Properties predicted by machine learning for known or invented materials:

Pt8Cu3CoV (C2/c, monoclinic) was studied in ML-GGA-PBEsol, where its bulk modulus B0 equals 249 GPa. In2Al2Sr3Te8Se4 (C2/c, monoclinic) (at T = 300 K) was studied in ML-r²SCAN+rVV10, where its κ_lat without phonon-isotope scattering equals 0.49 W/m·K. Within ML-r2SCAN meta-GGA, Sc5Al2B2Pt10 (I4/mmm, tetragonal) is found to have a bulk modulus B0 of 185 GPa. The (100) face of PtRhCa2N (P4/mmm, tetragonal) was studied in ML-r2SCAN meta-GGA, where its work function Φ equals 2.74 eV. Within ML-r²SCAN, quasi-harmonic to first order, Ta3Ti4Fe4SbO24 (P-1) is found to have a r²SCAN orientation-averaged coefficient of linear thermal expansion at 300 K of 5.8 ppm/°C. A neutral tellurium monovacancy (V(Te)) in AlMg2NaTe4 (I-42m, tetragonal) (under tellurium-rich conditions) was studied in ML-r²SCAN+rVV10, where its formation energy equals 3.34 eV. Within ML-r2SCAN meta-GGA, Hf3Si5 (P-6m2) is found to have a formation energy of -0.50 eV per atom. KRb2SbSe4 (I-42m, tetragonal) was studied in ML-r²SCAN+rVV10, where its conduction-band effective mass equals 0.71 mₑ. A hafnium monovacancy (V(Hf)) in Ni4Zr2HfSb4 (P-42m, tetragonal) (growth conditions most conducive to defect formation) was studied in ML-r²SCAN+rVV10 with HSE06 band edges (remark: further charges may be stable), where its formation energy with the Fermi level at midgap equals 2.48 eV. Within ML-r2SCAN meta-GGA, Al2ZnGeN4 (I-42m, tetragonal) is found to have a formation energy of -0.97 eV per atom. Within ML-r²SCAN+U, HgCs6Cl8 (Fm-3m, cubic) is found to have a conduction-band effective mass of 0.78 mₑ. Within ML-RPBE, the (10-1) face of Al5W11 (Pm, monoclinic) is found to have a hydrogen adsorption energy calculated with the RPBE functional of -0.71 eV. Within ML-r²SCAN+rVV10, Ti2PdBi (P-3m1) is found to have a Drude plasma frequency of 2.95 eV. Within ML-r2SCAN meta-GGA, Al and Hf on each other's sites in HfAl2 (Cmcm) (charge: 0) is found to have an energy required to interchange two atoms on nearby lattice sites of 2.34 eV. Re2Zr5B4 (Amm2, orthorhombic) was studied in ML-DFT-LDA, where its bulk modulus B0 equals 208 GPa. Within ML-r2SCAN meta-GGA, amorphous SiO2/HfO2 with an oxide layer of 75% Ta and 25% Zr (remark: a learned potential made the glass; this method failed a lab check; the HfO2 is largely crystalline) is found to have a threshold voltage shift of -0.155 V.